Surrogate-model predictions for real and hypothetical materials:

- CaScAl (P63/mmc): ML-r²SCAN plasma frequency ω$_p$ 1.51 eV
- sodium copper zinc telluride NaCuZnTe$_2$ (P3m1, no. 156), temperature: 300: ML-r²SCAN isotopically pure average lattice thermal conductivity at 300 K (r2SCAN, BTE) 1.13 W m-1 K-1
- Mg4Se3S (R3m): ML-r²SCAN shear elastic modulus 18.5 GPa
- Li$_6$ZnAl$_2$ intermetallic (R-3m, no. 166): ML-r²SCAN incompressibility 31.6 GPa
- amorphous Si64N36 oxide: ML-r2SCAN+rVV10 (remark: a learned potential made the glass) density 2.64 g/cc
- calcium (Ca) (I4$_1$/amd, no. 141), As at infinite dilution: ML-r²SCAN enthalpy of solution from the pure element -2.43 eV
- double perovskite MoZnBa$_2$O$_6$, Zn_Mo + Mo_Zn antisite pair, charge: 0: ML-r²SCAN formation energy of a pair of neighbouring anti-site defects 3.01 eV
- NpCdGaFe2O9 (P-1): ML-r2SCAN+U predicted band gap E$_g$ 0.87 eV
- MoSi$_2$(110)/ZrS$_3$ monolayer contact: ML-r2SCAN+rVV10 ideal work of separation (unrelaxed) 1.48 J/m²
- melt-quenched amorphous titanium zirconium magnesium oxide (Ti$_{0.55}$Zr$_{0.26}$Mg$_{0.19}$O$_{1.81}$): ML-r2SCAN+rVV10 (remark: a learned potential made the glass) formation energy per atom (E$_{form}$) -3.37 eV atom⁻¹
- strontium yttrium oxide Sr$_2$Y$_2$O$_5$ (Pnma, no. 62): ML-r²SCAN ε(0) 13.4
- strontium platinum oxide SrPt$_2$O$_5$ (P4$_2$/mnm, no. 136): ML-r2SCAN+U (remark: without LO-TO splitting) ω$_{max}$(Γ) 688 1/cm
- lithium magnesium silicide Li$_2$MgSi (P-43m, no. 215), at 300 K: ML-r²SCAN lattice thermal conductivity κ$_l$ in the absence of isotopic disorder 3.19 W m-1 K-1
- Hf$_4$PtIn intermetallic (P4/mmm, no. 123), (103) surface: ML-r2SCAN+rVV10 work function Φ 4.24 eV
- Co$_2$AlSi$_2$(0001)/GeS(100): ML-r2SCAN+rVV10 with HSE06 band edges (remark: this method failed a lab check) Schottky barrier height for electrons 0.86 eV
- MoGaIn intermetallic (Cmcm, no. 63), (111) surface: ML-r²SCAN work function Φ 4.30 eV
- melt-quenched amorphous Se-In-As (17 at.% In and 12 at.% As, balance Se): ML-r2SCAN+rVV10 (remark: a learned potential made the glass) Young's modulus 20.6 GPa
- melt-quenched amorphous silicon aluminum oxide (Si$_{0.67}$Al$_{0.33}$O$_{1.835}$): ML-r2SCAN+rVV10 (remark: a learned potential made the glass) density 2.39 g/cc
- Si(001) with a Pt$_3$Pb overlayer, with interfacial W: ML-r2SCAN with HSE06 band edges (remark: this method failed a lab check) Schottky barrier height for electrons 0.65 eV
- Ir3Y on amorphous HfO2: ML-r²SCAN (remark: a learned potential made the glass) work of separation W$_{sep}$ without relaxation 3.04 J/m²
- SiO$_2$(110) (I-42d)/V$_2$O$_5$(001) heterojunction: ML-r2SCAN+rVV10 with HSE06 band edges barrier height for holes going from SiO$_2$ to V$_2$O$_5$ 0.01 eV
- AgAu$_2$Tl intermetallic (P4/mmm, no. 123): ML-r²SCAN ΔE$_f$ 0.00 eV atom⁻¹
- Mn$_2$Ge(101) (Pnma) with an ErAs(100) overlayer: ML-r2SCAN+rVV10 (remark: this method failed a lab check) interface separation energy 1.69 J/m²
- melt-quenched amorphous Te-Ge-Sb (18 at.% Ge and 4 at.% Sb, balance Te): ML-r2SCAN+rVV10 (remark: a learned potential made the glass) Young's modulus 19.6 GPa